Estimated by a model fitted to DFT

At the surrogate r2SCAN+rVV10 level, fcc Pt (111) on a C15 ZrW2 (111) substrate shows a work of separation per unit area of 6.1 J/m2. According to surrogate r2SCAN+rVV10, cubic PbTe (100) on a rhombohedral BaNiF6 (10-10) substrate has a work of separation per unit area of 1 J/m2. According to surrogate r2SCAN+rVV10, P-3m1 Ti2O(0001) on P21 HfZrO4(10-2) [ferroelectric hafnia (210)] (remark: this method failed a lab check: work of separation) has a work of separation per unit area of 2.7 J/m2. At the surrogate r2SCAN+rVV10 level, fcc Pt (111) on a CsCl-type TbZn (110) substrate shows a work of separation per unit area of 4.5 J/m2. According to surrogate r2SCAN+rVV10, cubic K2SiF6 (111) on a β-TeO3 (0001) substrate has a work of separation per unit area of 0.4 J/m2. According to surrogate r2SCAN+rVV10, B2 TiRe (110) on a TiO2 (110) (P4_2/mnm) substrate (remark: this method failed a lab check: work of separation) has a work of separation per unit area of 2.5 J/m2. At the surrogate r2SCAN+rVV10 level, tetragonal HfSiS (001) on a MAX-phase Ti2AlN (0001) substrate shows a work of separation per unit area of 3 J/m2. According to surrogate r2SCAN+rVV10, cubic YSe (100) on a tetragonal PdSe (001) substrate (remark: this method failed a lab check: work of separation) has a work of separation per unit area of 2.4 J/m2. According to surrogate r2SCAN+rVV10, CoAl (110) in contact with Si-ended Ti3SiC2 (0001) (remark: this method has passed no lab check, and failed one on pairs that react) has an interface separation energy of 3.8 J/m2. At the surrogate r2SCAN+rVV10 level, monoclinic TiO (201) on a hexagonal LaGa2 (10-12) substrate shows a work of separation per unit area of 2.4 J/m2. At the surrogate r2SCAN+rVV10 level, tetragonal Nb21S8 (100) on a trigonal TiTe2 (0001) substrate shows a work of separation per unit area of 1.4 J/m2. According to surrogate r2SCAN+rVV10, hexagonal WC (10-11) on an antifluorite Na2O (110) substrate (remark: this method failed a lab check: work of separation) has a work of separation per unit area of 1.8 J/m2. At the surrogate r2SCAN+rVV10 level, P212121 GeF2(011) on F-43m ZrCoBi(110) shows a work of separation per unit area of 1 J/m2. At the surrogate r2SCAN+rVV10 level, Cmc21 MoP2(010) on I-42d AgGaTe2(101) (remark: this method failed a lab check: work of separation) shows a work of separation per unit area of 0.6 J/m2. According to surrogate r2SCAN+rVV10, tetragonal V3B2 (201) on a rhombohedral Ni3S2 (10-11) substrate has a work of separation per unit area of 3.2 J/m2. According to surrogate r2SCAN+rVV10, P-3m1 PdTe2(0001) on Cmcm TiSi2(010) has a work of separation per unit area of 1.9 J/m2. At the surrogate r2SCAN+rVV10 level, α-MoGe2 (001) on a hexagonal Ho (0001) substrate shows a work of separation per unit area of 3.7 J/m2. According to surrogate r2SCAN+rVV10, hexagonal NbN (10-10) on a hexagonal Na3Sb (10-10) substrate (remark: this method failed a lab check: work of separation) has a work of separation per unit area of 0.7 J/m2. At the surrogate r2SCAN+rVV10 level, fcc Au (100) on a tetragonal InGaP2 (001) [zincblende (100)] substrate (remark: this method failed a lab check: work of separation) shows a work of separation per unit area of 1.5 J/m2. According to surrogate r2SCAN+rVV10, NiAs-type RhTe (10-10) on a cubic Nb3Al2C (110) substrate has a work of separation per unit area of 2.8 J/m2. According to surrogate r2SCAN+rVV10, tetragonal Ni3P (110) on a monoclinic TaSb2 (20-1) substrate has a work of separation per unit area of 1.8 J/m2. According to surrogate r2SCAN+rVV10, Ga (010) in contact with B-ended MoB2 (0001) (remark: this method has passed no lab check, and failed one on pairs that react) has an interface separation energy of 2.3 J/m2. At the surrogate r2SCAN+rVV10 level, α2-Ti3Al (0001) on a cubic Rb2Te (111) substrate (remark: this method failed a lab check: work of separation) shows a work of separation per unit area of 1 J/m2. At the surrogate r2SCAN+rVV10 level, trigonal Co2AlSi2 (0001) on a tetragonal Ti4O5 (100) substrate shows a work of separation per unit area of 2.5 J/m2.